Surrogate-model predictions

3C-silicon carbide, O_C–Naᵢ; surrogate HSE06; pair binding energy (positive if bound) for O_C (q = +2) + Naᵢ (q = +1) -> (O_C–Naᵢ) (q = +3) -1.01 eV
baddeleyite-type hafnium oxide, Ni_Hf–Nᵢ; surrogate HSE06; pair binding energy (positive if bound) for Ni_Hf (q = -2) + Nᵢ (q = -3) -> (Ni_Hf–Nᵢ) (q = -5) -0.66 eV
InP (indium phosphide), Ga_In–Ta_In; ML-HSE06; pair binding energy (positive if bound) for E_F at the VBM 0 eV
β-gallium oxide in C2/m, migration of the As interstitial, q=-1; ML-r²SCAN; migration barrier 0.43 eV
β-silicon nitride in P6₃/m, migration of the B interstitial, q=+3; surrogate HSE06; migration barrier 0.69 eV
wurtzite beryllium oxide in P6₃mc, V_O–Crᵢ; ML-estimated HSE06; pair binding energy (positive if bound) for V_O (q = +2) + Crᵢ (q = +1) -> (V_O–Crᵢ) (q = +3) 0.06 eV
CuAu-I ordered InGaAs2 in P-4m2, Mo on Ga's site next to Si on Ga's site, an ordered alloy; estimated HSE06; pair binding energy (positive if bound) for E_F at the VBM -0.27 eV
GaN (gallium nitride), Ge_Ga–P_Ga; ML-predicted HSE06; pair binding energy (positive if bound) for Ge_Ga (q = +1) + P_Ga (q = 0) -> (Ge_Ga–P_Ga) (q = +1) 0.27 eV
theta-alumina, Ta_Al–V_Al; ML-HSE06; pair binding energy (positive if bound) for Ta_Al (q = +2) + V_Al (q = 0) -> (Ta_Al–V_Al) (q = +2) 0.43 eV
alpha-quartz silica in P3₂21, Ba_Si–N_O; surrogate HSE06; pair binding energy (positive if bound) for Ba_Si (q = +1) + N_O (q = 0) -> (Ba_Si–N_O) (q = +1) 3.37 eV
CdTe (cadmium telluride), Ag_Cd–Ti_Cd; ML-estimated HSE06 (remark: shallow levels aren't counted); (0/-) level relative to the valence band maximum 1.14 eV
bixbyite In2O3 in Ia-3, S on O's site next to Ti on In's site; estimated HSE06; pair binding energy (positive if bound) for E_F at midgap -0.32 eV
ZrO2 in P21/c, C migration by the vacancy mechanism, monoclinic, on O's site, paired with a vacancy of O, charge -2; ML-estimated HSE06; migration barrier 2.92 eV
Si (silicon), S_Si–Crᵢ; estimated HSE06; pair binding energy (positive if bound) for S_Si (q = +1) + Crᵢ (q = +1) -> (S_Si–Crᵢ) (q = +2) 0.43 eV
cassiterite (tin dioxide), C_O–Sb_Sn; estimated HSE06; pair binding energy (positive if bound) for C_O (q = -1) + Sb_Sn (q = +1) -> (C_O–Sb_Sn) (q = 0) 0.91 eV
GaAs (gallium arsenide), Ag_Ga–Na_Ga; ML-predicted HSE06; pair binding energy (positive if bound) for Ag_Ga (q = 0) + Na_Ga (q = 0) -> (Ag_Ga–Na_Ga) (q = 0) 0.47 eV